Surrogate-model predictions

Crystal	Symmetry	System	Functional	Remark	Result
C	Fd-3m	complex of Cl substituting for C and substitutional N on the C sublattice	ML-predicted HSE06	shallow levels aren't counted	+2/+1 thermodynamic level (from VBM) 1.88 eV
rock-salt TiN	-	Re_N–V_N complex	surrogate r2SCAN	-	rate-limiting migration barrier 3.71 eV
SiC	F-43m	-2 state of substitutional As on the C sublattice diffusing with a C vacancy, 3C	surrogate r2SCAN	-	hopping barrier for long-range diffusion 3.7 eV
β-Si3N4	-	Li_Si substitutional defect immediately neighbouring a vacancy left by a missing N atom	estimated HSE06	shallow levels aren't counted	+1/0 level relative to the VBM 0.86 eV
diamond-cubic Ge	Fd-3m	Al on the Ge site paired with an extra, interstitial N atom	ML-HSE06	shallow levels aren't counted	transition level above valence band (0/-1) 0.72 eV
In0.5Ga0.5As, with In and Ga in alternate (001) planes (the real alloy is mostly random)	-	Na_In-V_Ga pair	surrogate HSE06	shallow levels aren't counted	transition level above valence band (-1/-2) 0.51 eV
rhombohedral YOF	-	Hf in interstitial configuration carrying total charge +2	surrogate r2SCAN	-	migration enthalpy 2.13 eV
SnO2	-	Cr interstitial in the +2 charge state, rutile	ML-estimated r2SCAN	-	migration barrier 0.87 eV
wurtzite ZnO	-	F on O's site next to La on Zn's site	estimated HSE06	-	pair binding energy (F_O(+1) + La_Zn(+1) → F_O–La_Zn(+2)) -0.45 eV
rock-salt MgO	-	P_O-Li_i complex	ML-HSE06	-	binding energy with the Fermi level at mid-gap 0.76 eV
zinc-blende CdTe	-	Si replacing a Te atom next to a H_i interstitial	ML-HSE06	-	binding energy of the complex formed via Si_Te(0) + H_i(+1) → Si_Te–H_i(+1) 1.02 eV
alpha-Al2O3	-	vacancy left by a missing Al atom in the first coordination shell of P substituting for Al	ML-HSE06	shallow levels aren't counted	transition level below conduction band (+1/0) 7 eV
wurtzite GaN	P63mc	Ga interstitial paired with an extra Ga atom between lattice sites at nearest-neighbour distance	ML-estimated HSE06	-	binding energy (positive if they attract) (Fermi level at mid-gap) -1.01 eV
argutite (GeO2)	-	nearest-neighbour configuration of S occupying one O site and Cl occupying one O site	estimated HSE06	-	binding energy with the Fermi level at mid-gap 0.19 eV
cuprite Cu2O	-	+1 state of the Mo interstitial	ML-predicted HSE06	-	energy barrier for diffusion (excluding formation) 1.03 eV
HfZrO4	Pc	Na interstitial and the O vacancy side by side, an ordered alloy	ML-HSE06	shallow levels aren't counted	position of the 0/-1 level above the VBM 4.83 eV